Ba2Ca7F18 in P-1; ML-r2SCAN+U and HSE06; low-frequency dielectric constant: 8.9
YPaS4 in C2/m; ML-r2SCAN and r2SCAN+rVV10; low-frequency dielectric constant: 16.1
Cs2Tl8Au10HfSi9O40 in P1; ML-hybrid DFT (HSE06); low-frequency dielectric constant: 9.8
Mg2BeN2 in C2/m; ML-DFT (r2SCAN); low-frequency dielectric constant: 10.0
Li2AlCrO4 in P2/m; ML-r2SCAN and HSE06; low-frequency dielectric constant: 11.9
MoSi2N4 in P6_3/mmc; ML-DFT (r2SCAN); low-frequency dielectric constant: 9.7
Nd2ThFeTeSe3 in P-1; ML-DFT (r2SCAN); low-frequency dielectric constant: 21.7
ZrW8O26 in P-1; ML-r2SCAN+rVV10; low-frequency dielectric constant: 64.9
NiMn(PO4)2 in R3; ML-r2SCAN+U and HSE06; low-frequency dielectric constant: 9.4
Sr3Y2Ga6GeTe16 in P-1; ML-r2SCANh; low-frequency dielectric constant: 17.7
CsTlZnCl4 in Imm2; ML-r2SCAN and r2SCAN+rVV10; low-frequency dielectric constant: 9.8
MgTa2O5 in Cmc2_1; ML-r2SCANh; low-frequency dielectric constant: 18.8
Fr2CeBr6 in P-3m1; ML-r2SCAN and r2SCAN+rVV10; low-frequency dielectric constant: 7.6
Ca13B2Au4N12 in P2_1/c; ML-DFT (r2SCAN); low-frequency dielectric constant: 15.8
AgIn2BiO5 in P-6m2; ML-DFT (r2SCAN); low-frequency dielectric constant: 16.4
BeB12H12 in P6_2; ML-DFT (r2SCAN); low-frequency dielectric constant: 3.69
K2Na6CoIO8 in C222_1; ML-r2SCAN and HSE06; low-frequency dielectric constant: 8.8
CaGeP2 in I-42d; ML-HSEsol; low-frequency dielectric constant: 16.9
NaNi in Fm-3m; ML-hybrid DFT (HSE06); low-frequency dielectric constant: 13.2
AgMn2F12 in P-3m1; ML-r2SCAN+rVV10 and HSE06; low-frequency dielectric constant: 5.70
Sr5La2Te2Se6 in C2/c; ML-r2SCAN and r2SCAN+rVV10; low-frequency dielectric constant: 12.3
Gd3Ta2NbO9 in P2221; ML-PBEsol+U; low-frequency dielectric constant: 19.0
NaBa4Sc2B8O18Cl3 in P4_2nm; ML-DFT (r2SCAN); low-frequency dielectric constant: 9.1
ThNi2O5 in Pbam; ML-r2SCAN+U and HSE06; low-frequency dielectric constant: 14.5
SrMn(O2)2 in C2; ML-r2SCANh; low-frequency dielectric constant: 10.1
K2Be3Te4 in P1; ML-r2SCAN+rVV10; low-frequency dielectric constant: 8.7
Ba3SrSc2Nb2O12 in P2_1/m; ML-DFT (r2SCAN); low-frequency dielectric constant: 59.0
Rb3TiO4 in P21/c; ML-r2SCAN+U and HSE06; low-frequency dielectric constant: 7.5
Na3Mg2US6 in C2/m; ML-DFT (r2SCAN); low-frequency dielectric constant: 12.5
LuPO4 in I4_1/amd; ML-HSEsol; low-frequency dielectric constant: 8.4
Ba2HfSe2S2 in I4/mmm; ML-r2SCAN and r2SCAN+rVV10; low-frequency dielectric constant: 25.3
SmDy9Tm2S18 in P1; ML-DFT (r2SCAN); low-frequency dielectric constant: 16.6